Neither calculated nor measured, every value below is a machine-learned model's estimate of what the named method would find. Some random noise has been added.

The ML-predicted HSE06 prediction for the pair binding energy for neutral defects (positive if bound) of the vacancy-nitrogen pair (V<sub>O</sub>–N<sub>O</sub>) in monoclinic IGZO (#10, atomically ordered alloy) is about 1.4 eV.
Entry for the Zr_Ga–F_i complex in beta-gallium oxide: ML-predicted HSE06 binding energy (positive if they attract) (between neutral defects) = 4.60 eV.
The predicted segregation energy (final minus initial energy as the dopant leaves the semiconductor interior for the best interface site) for one Pt atom in an interstitial position at the boundary between silicon(110) and a film of niobium digermanide (remark: an idealized interface), using ML-predicted r2SCAN, is -2.82 eV.
ML-predicted r2SCAN predicts the relaxed separation energy per unit area for the lead(111)/lanthanum oxyorthosilicate (100) (X1 oxyorthosilicate type) stack with 2/3 ML of H between the layers (remark: not checked against measurements) to be 0.1 J m⁻².
Going by ML-predicted r²SCAN+rVV10, the interfacial work of separation (both surfaces relaxed, impurity retained by the one that binds it more strongly) for bismuth(0001)/B-terminated zirconium diboride (0001) (aluminium diboride type) with P impurities at 6.2e14 cm⁻² between film and substrate (remark: this method has passed no lab check, and failed one on pairs that react) should be 0.7 J m⁻².
With exchange and correlation described by ML-predicted HSE06, the interstitial trapping energy (energy before capture minus energy after, neutral charge states throughout) for a single O interstitial trapped by the vacancy-centred GeV cluster in silicon is 2.4 eV.
Note on a pair made of a rhenium-for-silicon substitution and a cobalt interstitial in 3C-silicon carbide (F-43m): E_bind (energy released on pairing) for neutral pair from neutral constituents with ML-predicted HSE06 is 2.56 eV.
For a system consisting of the antimony(0001)-on-hafnium oxide ($\bar{1}$11) (baddeleyite structure) interface carrying Al at 2.25 monolayer coverage (remark: not checked against measurements), the ML-predicted r2SCAN relaxed separation energy per unit area is 0.6 J m⁻².
Estimated binding energy of the complex (neutral pair from neutral constituents, energy released on pairing) for interstitial Fe next to interstitial S in β-Ga2O3 (C2/m) (ML-predicted HSE06): 2.9 eV.
The ML-predicted HSE06 value of the binding energy (neutral pair relative to its separate neutral parts, positive if bound) for a defect pair in 1L tungsten diselenide with an added Cl atom on top of the layer next to one Li atom in place of a host W atom is about 1.7 eV.
